A machine-learned model estimated all of the following values to approximate the stated functional; they are not calculations or measurements. Some random noise has been added.

Turning to the W interstitial at an interface site in the NiGe/Ge(001) stack (remark: an idealized interface), the surrogate r2SCAN segregation energy (energy change on moving the dopant from inside the semiconductor to its most stable interface site) amounts to -2.60 eV.
The surrogate r2SCAN prediction for the interfacial segregation energy of Sn on the Si sublattice at the interface between Pd (fcc) and Si(111) (remark: an idealized interface) is about -0.6 eV.
Note that the surrogate HSE06 neutral complex binding energy for one Nb atom in an interstitial position and C occupying one As site on neighbouring sites in zinc-blende GaAs is about 1.7 eV.
Within surrogate r2SCAN, the dopant segregation energy for MoNi3 on Si(110) with an interstitial vanadium atom at the interface (remark: an idealized interface) comes to -2.30 eV.
Note on the Sn_Ge substitutional defect as a nearest neighbour of a substitutional Cu atom in Ge (Fd-3m): defect-pair binding energy (all species neutral, positive for attraction) with surrogate HSE06 is 0.2 eV.
The short answer is that the surrogate HSE06 cumulative binding energy for the dopant-decorated vacancy SbIn2V in Ge (remark: all defects neutral) is about 3.5 eV.
The association energy (energy released on pairing, with all species neutral) that surrogate HSE06 assigns to Ge (Fd-3m) with Sr on the Ge sublattice sitting right next to an interstitial Na atom is 1.70 eV.
Note on a single Cu interstitial and F substituting for Ge side by side in SiGe (F-43m): neutral-pair binding energy (positive when the pair is more stable than its separate neutral parts) with surrogate HSE06 is 2.5 eV.
The surrogate r2SCAN+rVV10 work of separation (relaxed, with the impurity staying on whichever surface gives the lower energy) for the Pd(001)-on-polar orthorhombic hafnia-type HfO2(210) interface carrying O at 0.81 monolayer coverage (remark: this method failed a lab check: a work of adhesion's change between two substrates) is 1.04 J/m2.
According to surrogate HSE06, the binding energy of the added interstitial for the defect in silicon made by adding a single Zn interstitial to a vacant site bordered by one Ga in substitutional positions (remark: all defects neutral) equals 4.4 eV.
The surrogate HSE06 data give the association energy (energy released on pairing, with all species neutral) for a single Te atom replacing O directly beside substitutional As on the O site in HfSiO4 (I41/amd) as 0.9 eV.
As for substitutional Sn on the W site and a single Au atom replacing W on neighbouring sites in monolayer WSe2, the pair binding strength (energy by which the neutral pair lies below its separate neutral constituents) with surrogate HSE06 comes out at 1.2 eV.
Turning to the Te-on-O substitution and the Li_i defect in adjacent positions in the TiO2 (I41/amd) lattice, the surrogate HSE06 pair binding strength (energy by which the neutral pair lies below its separate neutral constituents) amounts to -0.5 eV.
For a film of In(101) on Al-ended aluminium diboride-type AlB2(0001) with 8.6 atoms of S per square nanometre at the interface (remark: not checked against measurements), the film-substrate work of separation (including relaxation, with the impurity remaining on the surface where it is more stable) at the surrogate r2SCAN level of theory is about 0.1 J/m².
For the Al(111)/β-silicon nitride-type Si3N4(10-10) boundary decorated with 3.4 atoms of B per square nanometre (remark: this method failed its lab check), we find the surrogate r2SCAN+rVV10 impurity-modified work of separation to be 2.6 J/m².
The surrogate r2SCAN number for the work of separation (relaxed, with the impurity staying on whichever surface gives the lower energy) of the Ag(111)-on-RuO2(110) (rutile structure) interface carrying an amount of F equivalent to 3/4 ML (remark: not checked against measurements) is 0.98 J/m².
The surrogate r2SCAN prediction for the interface segregation energy (referenced to the dopant inside the semiconductor, negative if the best interface site attracts it) of an extra Mo atom between lattice sites in the interfacial region of Pt2Si/Si(110) (remark: an idealized interface) is -2.03 eV.
Entry for the Au(111)/Si-ended La2SiO5(010) (X1 oxyorthosilicate structure) junction incorporating B at an areal density of 13.7 nm^-2 (remark: this method failed a lab check: a work of adhesion's change between two substrates): surrogate r2SCAN+rVV10 relaxed work of separation (impurity left on the energetically preferred surface) = about 1.2 J/m2.
